Values estimated by a neural network for real and hypothetical materials (not calculations)

Q: What does ML-HSE06 with spin–orbit coupling give for an Al0.0625Ga0.9375As0.3125P0.6875/In0.3125Al0.6875As0.6875P0.3125 heterostructure, pseudomorphic on In0.125Ga0.875P(110) (remark: this method failed a lab check)?
A: The ΔEc (In0.3125Al0.6875As0.6875P0.3125 relative to Al0.0625Ga0.9375As0.3125P0.6875) is -0.58 eV.